formula	symmetry	functional	result
Al$_4$GeO$_8$	No. 12	ML-r²SCAN	phonon free energy at 100 K 90.4 meV atom⁻¹
V$_2$GaC (10-10) [P6$_3$/mmc] with a V$_2$GaC (0001) [P6$_3$/mmc] overlayer, fit 3	-	ML-r2SCAN+rVV10	work function difference (film minus the substrate) 0.55 eV